At the ML-r2SCAN meta-GGA level, Ca2LuSbO6 [R3, No. 146] (at 300 K) shows a heat capacity at constant volume (C_v) of 2.48 MJ/(m³ K). At the ML-r2SCAN meta-GGA level, barium zinc oxide (Ba3ZnO4) [Pnma, No. 62] (at 300 K) shows a heat capacity at constant volume (C_v) of 2.02 MJ/(m³ K). According to ML-r2SCAN meta-GGA, Ca4Be6RuC3O18 [Cmmm, No. 65] (at 300 K) has a heat capacity at constant volume (C_v) of 2.57 MJ/(m³ K). According to ML-r2SCAN meta-GGA, yttrium scandium silver sulfide (YSc2Ag7S8) [P-1, No. 2] (at 300 K) has a heat capacity at constant volume (C_v) of 1.87 MJ/(m³ K). At the ML-r2SCAN+rVV10 level, Mg2SnSiP4 [Pc, No. 7] (at 300 K) shows a heat capacity at constant volume (C_v) of 1.56 MJ/(m³ K). According to ML-r2SCAN meta-GGA, Li10W5S8O12 [Pnma] (at 300 K) has a heat capacity at constant volume (C_v) of 1.99 MJ/(m³ K). At the ML-r2SCAN meta-GGA level, scandium iron aluminum sulfide (Sc3FeAlS7) [P4/nmm, No. 129] (at 300 K) shows a heat capacity at constant volume (C_v) of 1.90 MJ/(m³ K). At the ML-r2SCAN+U level, Sr2Mn2Fe2Si2O11 [R-3m] (at 300 K) shows a heat capacity at constant volume (C_v) of 2.56 MJ/(m³ K). According to ML-r2SCAN+rVV10, Y2NI2Cl [Ibam, No. 72] (at 300 K) has a heat capacity at constant volume (C_v) of 1.36 MJ/(m³ K). According to ML-r2SCAN meta-GGA, calcium magnesium oxide (Ca4MgO5) [P3m1, No. 156] (at 300 K) has a heat capacity at constant volume (C_v) of 2.50 MJ/(m³ K). At the ML-r2SCAN meta-GGA level, potassium strontium ruthenium oxide (KSr3RuO6) [R-3c, No. 167] (at 300 K) shows a heat capacity at constant volume (C_v) of 2.32 MJ/(m³ K). According to ML-r2SCAN meta-GGA, Cs2CdSnP4Ru [Cmcm, No. 63] (at 300 K) has a heat capacity at constant volume (C_v) of 1.36 MJ/(m³ K). At the ML-r2SCAN meta-GGA level, Sr6V2GePdO15 [P-3m1, No. 164] (at 300 K) shows a heat capacity at constant volume (C_v) of 2.61 MJ/(m³ K). According to ML-r2SCAN+rVV10, Sb5O7 [C2/m] (at 300 K) has a heat capacity at constant volume (C_v) of 1.96 MJ/(m³ K). At the ML-r2SCAN meta-GGA level, cerium chromium sulfide (CeCrS3) [Pnma, No. 62] (at 300 K) shows a heat capacity at constant volume (C_v) of 1.91 MJ/(m³ K). At the ML-r2SCAN+U level, scandium vanadium oxide (ScV3O8) [Cm, No. 8] (at 300 K) shows a heat capacity at constant volume (C_v) of 2.51 MJ/(m³ K). According to ML-r2SCAN+rVV10, ZnInBiTeSe3 [P1, No. 1] (at 300 K) has a heat capacity at constant volume (C_v) of 1.34 MJ/(m³ K). At the ML-r2SCAN meta-GGA level, CdZr4(AsS4)6 [R-3] (at 300 K) shows a heat capacity at constant volume (C_v) of 1.45 MJ/(m³ K). According to ML-r2SCAN+U, La4Zn3O9 [Cc] (at 300 K) has a heat capacity at constant volume (C_v) of 2.41 MJ/(m³ K). According to ML-r2SCAN+U, zirconium oxide (Zr8O15) [Pmm2, No. 25] (at 300 K) has a heat capacity at constant volume (C_v) of 2.69 MJ/(m³ K). According to ML-r2SCAN+U, mercury nickel iridium oxide (Hg7NiIr2O12) [R32, No. 155] (at 300 K) has a heat capacity at constant volume (C_v) of 2.26 MJ/(m³ K). According to ML-r2SCAN+rVV10, LiInSi2As2Se8 [P2/m, No. 10] (at 300 K) has a heat capacity at constant volume (C_v) of 1.52 MJ/(m³ K). According to ML-r2SCAN+rVV10, Cs2Cu2GeS4 [Fddd, No. 70] (at 300 K) has a heat capacity at constant volume (C_v) of 1.49 MJ/(m³ K). At the ML-r2SCAN meta-GGA level, scandium zinc oxide (Sc2ZnO4) [C2/m, No. 12] (at 300 K) shows a heat capacity at constant volume (C_v) of 2.72 MJ/(m³ K).